At room temperature the ML-estimated modulus of compression of HfAl5Ni2 is approximately 129 gigapascals.